Estimated by a model fitted to DFT

When the Ta₂C (011̄2)–Al (111) interface is calculated with surrogate r2SCAN+rVV10 (remark: this method has passed no lab check, and failed one on pairs that react), the interfacial cleavage energy is 3.44 J/m².

We ran surrogate r2SCAN+rVV10 on P3̄m1 MgBr₂ (0001) on R3̄ MgPSe₃ (0001) and found that its work of separation (WoS) is 0.23 J/m².

When I4/mmm Y2BiO2(001) on P-42m AgIn5Se8(001) is calculated with surrogate r2SCAN+rVV10 (remark: this method failed a lab check: work of separation), the work of separation (WoS) is 2.06 J/m².

We ran surrogate r2SCAN+rVV10 on Fm3̄m Rh (100) on P6/mmm SrAg₅ (101̄0) and found that its work of separation (WoS) is 2.75 J/m².

When P6₃/mmc Co (101̄0) on P3₁21 IrGe₄ (0001) is calculated with surrogate r2SCAN+rVV10, the work of separation (WoS) is 3.09 J/m².

When Pnma NiGe (101) on Ibam Ti₆Ge₅ (010) is calculated with surrogate r2SCAN+rVV10, the work of separation (WoS) is 3.08 J/m².

When Pm3̄m YZn (100) on P6₃/mcm Nb₅N₆ (101̄0) is calculated with surrogate r2SCAN+rVV10, the work of separation (WoS) is 4.57 J/m².

We ran surrogate r2SCAN+rVV10 on Fm3̄m YP (100) on Fm3̄m TbAs (100) and found that its work of separation (WoS) is 1.64 J/m².

We ran surrogate r2SCAN+rVV10 on the SrO (001)–Ca (001) interface (remark: this method failed a lab check: a work of adhesion's change between two substrates) and found that its interfacial cleavage energy is 0.6 J/m².

We ran surrogate r2SCAN+rVV10 on Fm3̄m Li₂O (111) on F4̄3m BN (111)B and found that its work of separation (WoS) is 2.5 J/m².

When Fm-3m LaN(100) on Fm-3m NaCl(110) is calculated with surrogate r2SCAN+rVV10, the work of separation (WoS) is 0.39 J/m².

When P3₁12 V₆C₅ (0001) on Pm3̄m ScPt₃ (111) is calculated with surrogate r2SCAN+rVV10, the work of separation (WoS) is 4.63 J/m².

When Pm3̄m TmAu (110) on P6₃/mmc Pt₂B (101̄0) is calculated with surrogate r2SCAN+rVV10, the work of separation (WoS) is 3.45 J/m².

When I4/mmm La₂BiO₂ (103) on Fm3̄m YH₂ (111) is calculated with surrogate r2SCAN+rVV10, the work of separation (WoS) is 1.06 J/m².

When Fddd TiSi2(111) on Imm2 Cu2SnTe3(010) is calculated with surrogate r2SCAN+rVV10, the work of separation (WoS) is 0.93 J/m².

When Cmc2₁ SrBi₂Ta₂O₉ (100) on I4/mmm SnF₄ (001) is calculated with surrogate r2SCAN+rVV10, the work of separation (WoS) is 0.36 J/m².

When P3̄m1 BaMg₂P₂ (0001) on R3̄m Ca₂AsI (0001) is calculated with surrogate r2SCAN+rVV10, the work of separation (WoS) is 0.25 J/m².

When P6/mmm ZrB₂ (0001) on I4/mcm Ir₃Si (101) is calculated with surrogate r2SCAN+rVV10, the work of separation (WoS) is 6.37 J/m².

We ran surrogate r2SCAN+rVV10 on P2₁/m TaSe₃ (101̄) on Im3̄m Ta (110) and found that its work of separation (WoS) is 2.59 J/m².

We ran surrogate r2SCAN+rVV10 on P6₃/mmc Cd (0001) on Pm3̄n V₃Sn (100) and found that its work of separation (WoS) is 2.08 J/m².

When P4/mmm CoPt (100) on P6₃/mmc AuSn (0001) is calculated with surrogate r2SCAN+rVV10, the work of separation (WoS) is 3.19 J/m².

We ran surrogate r2SCAN+rVV10 on P6/mmm CoSn (0001) on P6₃/mmc NbSe₂ (0001) and found that its work of separation (WoS) is 1.57 J/m².

We ran surrogate r2SCAN+rVV10 on Cmmm Ta₅B₆ (010) on Pna2₁ ZnSiN₂ (010) (remark: this method failed a lab check: work of separation) and found that its work of separation (WoS) is 2.67 J/m².

We ran surrogate r2SCAN+rVV10 on P63/mmc WB2(0001) on P63/mmc ZrNi3(10-11) and found that its work of separation (WoS) is 5.46 J/m².

When P4/mcc NbTe₄ (110) on P4/mmm NbIr (100) is calculated with surrogate r2SCAN+rVV10, the work of separation (WoS) is 2.46 J/m².

We ran surrogate r2SCAN+rVV10 on Fm3̄m HoAs (100) on P6̄m2 TaN (101̄0) and found that its work of separation (WoS) is 1.39 J/m².

When P63/mmc Pm(0001) on F-43m ScPdSb(100) is calculated with surrogate r2SCAN+rVV10 (remark: this method failed a lab check: work of separation), the work of separation (WoS) is 2.14 J/m².

When P4₂/mnm RuIn₃ (001) on Pnma ScAlO₃ (001) is calculated with surrogate r2SCAN+rVV10, the work of separation (WoS) is 0.78 J/m².

We ran surrogate r2SCAN+rVV10 on P6₃/mmc Tc (0001) on I4/mcm Mo₅Ge₃ (110) and found that its work of separation (WoS) is 4.78 J/m².

We ran surrogate r2SCAN+rVV10 on P6/mmm LaZn5(0001) on Fm-3m LiBr(100) (remark: this method failed a lab check: work of separation) and found that its work of separation (WoS) is 0.43 J/m².

We ran surrogate r2SCAN+rVV10 on Fm3̄m Co (100) on P4/mbm Hf₃Si₂ (111) and found that its work of separation (WoS) is 4.09 J/m².

We ran surrogate r2SCAN+rVV10 on P4₂/mnm TiO₂ (110) on R3̄m TlBiS₂ (0001) and found that its work of separation (WoS) is 0.26 J/m².